Estimates, from a fitted model

For each compound: ML-estimated hardness [GPa]; ML-estimated bulk modulus K [GPa]
Ni15Sn4: 4.15, 176
ZrNb2O7: 8.1, 132
CuIN5O11: 1.85, 17.2
ErVAu4: 2.79, 138
Ti0.5W0.5C: 29.5, 330
Al0.89W0.11: 4.19, 102
Nb3.5Ge0.5: 7.5, 179
Ge2NCl5 (space group P21/c): 1.07, 10.0
Zr0.4Ta0.6B2: 22.6, 283
Cu5Ag8: 1.86, 118
CuAgS0.5Te0.5: 0.65, 59
KPAuSe3: 1.11, 19.0
BaFePb: 1.94, 31.8
NaYCu16Ge2S14: 2.69, 72
ZrO0.24S0.72: 7.0, 139
CS0.2N0.8: 2.53, 11.5